Machine-learning estimates, not calculations

surrogate HSE06 predicts that a nearest-neighbor Naᵢ–Coᵢ pair in zircon-type ZrSiO₄ has a binding energy for Coᵢ⁻ + Naᵢ⁻ ⇌ (Coᵢ–Naᵢ)²⁻ (positive = bound) of 0.25 eV.
surrogate HSE06 predicts that a nearest-neighbor Cᵢ–Cd_{Ga} pair in gallium nitride has a binding energy for Cd_{Ga}⁻ + Cᵢ⁺ ⇌ (Cd_{Ga}–Cᵢ)⁰ (positive = bound) of 0.98 eV.
ML-predicted HSE06 predicts that a nearest-neighbor Li_{Zr}–Ba_{Zr} pair in baddeleyite (zirconia) has a binding energy for Fermi level at the host's own trapped hole's level (positive = bound) of 0.83 eV.
ML-HSE06 gives a nearest-neighbor Niᵢ–Nb_{Ce} pair in cubic ceria a binding energy for Nb_{Ce}⁰ + Niᵢ⁰ ⇌ (Nb_{Ce}–Niᵢ)⁰ (positive = bound) of 0.77 eV.
ML-HSE06 predicts that a nearest-neighbor Fᵢ–Re_{Cd} pair in cadmium telluride has a binding energy for EF at the CBM (positive = bound) of 0.09 eV.
estimated HSE06 predicts that a nearest-neighbor Ti_{Al}–Re_{Al} pair in aluminum nitride has a binding energy for Re_{Al}²⁺ + Ti_{Al}⁺ ⇌ (Re_{Al}–Ti_{Al})³⁺ (positive = bound) of -1.04 eV.
ML-predicted HSE06 gives a nearest-neighbor Coᵢ–Be_{Ga} pair in gallium arsenide a binding energy for Be_{Ga}⁻ + Coᵢ⁺ ⇌ (Be_{Ga}–Coᵢ)⁰ (positive = bound) of 0.48 eV.
estimated HSE06 predicts that a nearest-neighbor Hᵢ–Te_{Ge} pair in germanium has a binding energy for Te_{Ge}²⁺ + Hᵢ⁻ ⇌ (Te_{Ge}–Hᵢ)⁺ (positive = bound) of 1.3 eV.
ML-estimated HSE06 gives a nearest-neighbor Ta_{Al}–Hf_{Al} pair in α-alumina in No. 167 a binding energy for Hf_{Al}⁺ + Ta_{Al}²⁺ ⇌ (Hf_{Al}–Ta_{Al})³⁺ (positive = bound) of -0.76 eV.
ML-HSE06 gives a nearest-neighbor Coᵢ–Cᵢ pair in zinc oxide a binding energy for Cᵢ⁰ + Coᵢ⁺ ⇌ (Cᵢ–Coᵢ)⁺ (positive = bound) of 0.55 eV.
ML-HSE06 predicts that a nearest-neighbor Hᵢ–Cuᵢ pair in magnesium oxide has a binding energy for Cuᵢ⁻ + Hᵢ⁻ ⇌ (Cuᵢ–Hᵢ)²⁻ (positive = bound) of 0.18 eV.
surrogate HSE06 predicts that a nearest-neighbor Mg_{Si}–Ga_{C} pair in 4H-silicon carbide has a binding energy for EF at the VBM (positive = bound) of 1.97 eV.
surrogate HSE06 gives a nearest-neighbor Coᵢ–Vac_{Si} pair in silicon a binding energy for Vac_{Si}²⁻ + Coᵢ⁰ ⇌ (Vac_{Si}–Coᵢ)²⁻ (positive = bound) of 2.01 eV.
surrogate HSE06 gives a nearest-neighbor Hᵢ–O_{Zr} pair in HZO in No. 7 (ordered alloy phase) a binding energy for O_{Zr}⁰ + Hᵢ⁺ ⇌ (O_{Zr}–Hᵢ)⁺ (positive = bound) of 0.93 eV.
estimated HSE06 gives a nearest-neighbor Niᵢ–Na_{Zn} pair in zinc-blende ZnS in No. 216 a binding energy for Na_{Zn}⁻ + Niᵢ²⁺ ⇌ (Na_{Zn}–Niᵢ)⁺ (positive = bound) of 1.25 eV.
ML-predicted HSE06 predicts that a nearest-neighbor Liᵢ–Ca_{Sn} pair in cassiterite (tin dioxide) has a binding energy for neutral pair from neutral constituents (positive = bound) of 2.83 eV.